Machine-learning estimates, not calculations

θ-Al2O3 (C2/m), Lu on Al's site next to Re on Al's site
functional: estimated hybrid DFT (HSE06)
binding energy (positive if they attract) (Lu_Al(0) + Re_Al(0) → Lu_Al–Re_Al(0)): 0.23 eV

Si (Fd-3m), migration of the Ag interstitial, diamond-cubic, net charge 0
functional: ML-predicted DFT (r2SCAN)
migration barrier: 0.31 eV